Learned estimates of DFT results for known or invented materials.

In₀.₁₂₅Al₀.₀₆₂₅Ga₀.₈₁₂₅As/AlAs₀.₆₂₅P₀.₃₇₅ interface, strained to GaAs (001); ML-HSE06 with spin–orbit coupling (remark: this method failed a lab check); valence-band offset (first layer minus the second layer) 0.73 eV
In₀.₃₇₅Ga₀.₆₂₅As₀.₈₇₅Sb₀.₁₂₅/In₀.₄₃₇₅Ga₀.₅₆₂₅As₀.₃₁₂₅Sb₀.₆₈₇₅ interface, strained to InP (110); ML-HSE06 with spin–orbit coupling (remark: this method failed a lab check); valence-band offset (first layer minus the second layer) -0.62 eV
In0.3125Ga0.6875P/Al0.5Ga0.5P on Ge(001); ML-HSE06 with spin–orbit coupling (remark: this method failed a lab check); valence-band offset (first layer minus the second layer) 0.17 eV
CdS/In₀.₆₂₅Al₀.₃₇₅As interface, strained to InP (001); ML-HSE06 with spin–orbit coupling (remark: this method failed a lab check); valence-band offset (first layer minus the second layer) -1.24 eV